Surrogate-model predictions for materials that may not exist (not calculations)

Ag3VF8 (C222) by ML-r2SCAN → isotopically pure average lattice thermal conductivity at 300 K (r2SCAN, BTE) 0.72 W m-1 K-1
amorphous Zn45In32Sn21Si2 oxide by ML-r²SCAN+rVV10 (remark: a learned potential made the glass) → mass density 6.28 g/cm3
Sr3Ti4CuB8O24 (R-3, #148) by ML-r2SCAN → static k value 16.2
AgAu2Zn5 (101) (I4/mmm, #139) by ML-r2SCAN → surface energy γ 0.93 J m-2
amorphous B84C16 (2.364 g/cc) by ML-r²SCAN+rVV10 (remark: a learned potential made the glass) → Young's modulus E 345 GPa
Zr2Zn3 (Cmcm), (130) surface by ML-r²SCAN+rVV10 → vacuum work function 4.11 eV
TiCd3H2O6 (C2/c, #15) by ML-r2SCAN → static k value 16.1
Zn5Se4O (R3m, #160), Li-for-Zn substitution (LiZn) by ML-r²SCAN with HSE06 band edges (remark: further charges may be stable) → acceptor level (0/-) above Ev 0.15 eV
ZrSiS contact to single-layer MoS2 by ML-r²SCAN+rVV10 → unrelaxed separation energy per unit area 0.30 J m-2
crystalline W3Rh/amorphous Al2O3 stack by ML-r2SCAN (remark: a learned potential made the glass; this method failed a lab check) → effective work function 4.53 eV
Ta3Pt/amorphous HfSiO4 stack by ML-r2SCAN (remark: a learned potential made the glass) → unrelaxed interfacial separation energy per unit area 2.10 J m-2
amorphous Si23Se51S26 by ML-r²SCAN+rVV10 (remark: a learned potential made the glass) → mass density 3.03 g/cm3
HfTe2O8 (P213, #198), H interstitial defect (H(i)) by ML-DD-RSH-CAM (remark: further charges may be stable) → donor level (+/0) above Ev 4.90 eV
PdCoO2/GaN(10-10) Schottky junction by ML-r²SCAN with HSE06 band edges (remark: this method failed a lab check) → electron barrier height 1.43 eV
W2SiO6 (F-43m) by ML-r²SCANh → formation enthalpy -2.24 eV per atom
ThLa2Fe2 (101) (P4/nmm, #129) by ML-r2SCAN → surface energy γ 0.83 J m-2